Estimated by a model fitted to DFT

At the ML-predicted r2SCAN+rVV10 level, tetragonal TiAlN₂(001) [rock salt (100)] on tetragonal Ag₂BaGeS₄(001) (remark: this method failed a lab check: work of separation) shows an ideal work of separation (W_sep) of 1.1 J/m^2.

At the ML-predicted r2SCAN+rVV10 level, C15 LuIr₂(110) on cubic CoGa(110) shows an ideal work of separation (W_sep) of 3.7 J/m^2.

According to ML-predicted r2SCAN+rVV10, fcc silver(110) on orthorhombic dicobalt silicide (001) has an ideal work of separation (W_sep) of 2.3 J/m^2.

According to ML-predicted r2SCAN+rVV10, fcc silver(111) on tetragonal molybdenum dioxide (001) has an ideal work of separation (W_sep) of 1.3 J/m^2.

At the ML-predicted r2SCAN+rVV10 level, Fm-3m PbTe(110) on Pnma LaGaO3(001) shows an ideal work of separation (W_sep) of 0.6 J/m^2.

According to ML-predicted r2SCAN+rVV10, cubic HfW₂(100) on eulytite-type bismuth germanate (100) (remark: this method failed a lab check: work of separation) has an ideal work of separation (W_sep) of 3.5 J/m^2.

According to ML-predicted r2SCAN+rVV10, monoclinic Pt₃Si(110) on C15 ZrW₂(111) has an ideal work of separation (W_sep) of 5.7 J/m^2.

At the ML-predicted r2SCAN+rVV10 level, orthorhombic beryllium silicon nitride (010) on monoclinic zinc metasilicate (110) shows an ideal work of separation (W_sep) of 1.6 J/m^2.